{"compound": "Nb2PS10", "space_group": "P21212", "system": "Br on S's site, in the growth that favours it most", "method": "ML-r2SCAN+rVV10 with HSE06 band edges", "remark": "further charges may be stable", "formation energy (EF = Eg/2) [eV]": 1.51}
{"compound": "Pnnm InS(010) on R-3c Al2O3(0001)", "method": "ML-r2SCAN+rVV10 with HSE06 band edges", "VBO (film − the substrate) [eV]": 1.23}
{"compound": "PbPd3Ga12Ti", "space_group": "P213", "method": "ML-r2SCAN+rVV10", "estimated bandgap energy [eV]": 0.00}
{"compound": "amorphous Ge24Sb22S54", "method": "ML-r2SCAN+D3", "remark": "a learned potential made the glass", "E_form [eV atom⁻¹]": -0.18}
{"compound": "film of hexagonal Zr(0001) on orthorhombic BaAu2P4(001)", "method": "ML-r2SCAN+rVV10", "remark": "this method failed a lab check", "W_sep [J m⁻²]": 3.45}
{"compound": "non-crystalline Ga–In–Mg–Zn–O (18.4 at.% Ga, 10.7 at.% In, 8.5 at.% Mg, 5.1 at.% Zn and 57.3 at.% O)", "method": "ML-r2SCAN", "remark": "a learned potential made the glass", "static dielectric constant": 12.6}
{"compound": "CrCa3O4", "space_group": "Pmmm", "system": "one chromium and one calcium atom with their lattice sites swapped, charge: 0", "method": "ML-r2SCAN", "total energy change on exchanging the positions of two nearby atoms [eV]": 2.47}
{"compound": "non-crystalline Si–Hf–B–O–N (31.1 at.% Si, 3.6 at.% Hf, 1.4 at.% B, 48.5 at.% O and 15.3 at.% N)", "method": "ML-r2SCAN+rVV10", "remark": "a learned potential made the glass", "elastic modulus (E) [GPa]": 101}